Neural-network predictions for known or invented materials (not calculations):

Within ML-r²SCAN, Dy₄MgAl₄Ga₈Hg₃ [No. 149] is found to have a shear modulus of 37.2 GPa.
Within ML-r²SCAN, the As–In antisite pair in In₄As₃N [No. 215] (charge: 0) is found to have an energy to exchange two nearby atoms of 2.38 eV.